# Neural-network predictions for materials that may not exist (not first-principles results)

ML-r2SCAN+rVV10 run on Cs2NaTaTe4 [#2] finished: longitudinal wave speed cL = 2.07 km/s
ML-r2SCAN run on Sc4Ni7Sn7SbPd2 [#1] finished: ZPVE = 29.4 meV atom⁻¹
ML-r2SCAN run on Ce7ZnAg9Sn7Pt5 [#186] finished: Debye velocity = 2.15 km/s
ML-r2SCAN run on Zr2Cu4GaSn3 [#115] finished: negative of the ratio of the real to the imaginary part of the permittivity at 633 nm = 0.00
ML-r2SCAN+rVV10 run on LiLaSe2 [#166] finished: Young's modulus of elasticity = 53 GPa
ML-r2SCAN run on Zn4Fe3Pd2Au13 [#136] finished: site magnetic moment (max.) = 3.24 Bohr magnetons
ML-r2SCAN+rVV10 with HSE06 band edges run on KPrSiSe4 [#4], point defect V_Si, at the chemical potential limit most favorable to the defect (remark: further charges may be stable) finished: formation energy (charge -1, Fermi level at VBM) = 3.02 eV
ML-r2SCAN run on RhVZn4 [#186] finished: lowest energy among non-FM spin configurations, referenced to FM = -24 meV per magnetic atom